LaVO4 in P-1 (at 300 K) was studied in ML-DFT-r2SCAN, where its monoisotopic lattice thermal conductivity equals 2.46 W m⁻¹ K⁻¹.
ScBiS<sub>3</sub> in R3m was studied in ML-r2SCAN+rVV10, where its isotopically pure average lattice thermal conductivity at room temperature (r2SCAN, BTE) equals 4.4 W m⁻¹ K⁻¹.
Ba<sub>3</sub>GeSiS<sub>7</sub> in Pnma (300 K) was studied in ML-r2SCAN+rVV10, where its monoisotopic lattice thermal conductivity equals 1.41 W m⁻¹ K⁻¹.
Within ML-DFT-r2SCAN, YScH<sub>2</sub>O<sub>2</sub> in P-4m2 (temperature: 300) is found to have an isotopically pure average lattice thermal conductivity at room temperature (r2SCAN, BTE) of 13.8 W m⁻¹ K⁻¹.
Sr3MnZn4S8O24 in R-3 (temperature: 300) was studied in ML-DFT-r2SCAN, where its isotopically pure average lattice thermal conductivity at room temperature (r2SCAN, BTE) equals 1.35 W m⁻¹ K⁻¹.
Within ML-DFT-r2SCAN, Li8ZrMo6N12 in C2/m (temperature: 300) is found to have an isotopically pure average lattice thermal conductivity at room temperature (r2SCAN, BTE) of 27.9 W m⁻¹ K⁻¹.
NaGaZrO4 in Pmc21 (at 300 K) was studied in ML-DFT-r2SCAN, where its monoisotopic lattice thermal conductivity equals 4.5 W m⁻¹ K⁻¹.
Within ML-r2SCAN+rVV10, SrZrAl4Mo2O15 in C2/m (at 300 K) is found to have a monoisotopic lattice thermal conductivity of 3.4 W m⁻¹ K⁻¹.
Tl<sub>2</sub>Ca<sub>2</sub>U<sub>2</sub>Mg<sub>3</sub>Ge<sub>4</sub>S<sub>16</sub> in I-42d (temperature: 300) was studied in ML-DFT-r2SCAN, where its isotopically pure average lattice thermal conductivity at room temperature (r2SCAN, BTE) equals 0.47 W m⁻¹ K⁻¹.
Ca5VN5 in Pbcm (at 300 K) was studied in ML-DFT-r2SCAN, where its monoisotopic lattice thermal conductivity equals 4.1 W m⁻¹ K⁻¹.
PaAg2Sn2Ge3Se9 in P1 was studied in ML-r2SCAN+rVV10, where its isotopically pure average lattice thermal conductivity at room temperature (r2SCAN, BTE) equals 0.52 W m⁻¹ K⁻¹.
Ca<sub>3</sub>Cu<sub>17</sub>O<sub>20</sub> in Pmm2 (temperature: 300) was studied in ML-DFT-r2SCAN, where its isotopically pure average lattice thermal conductivity at room temperature (r2SCAN, BTE) equals 5.2 W m⁻¹ K⁻¹.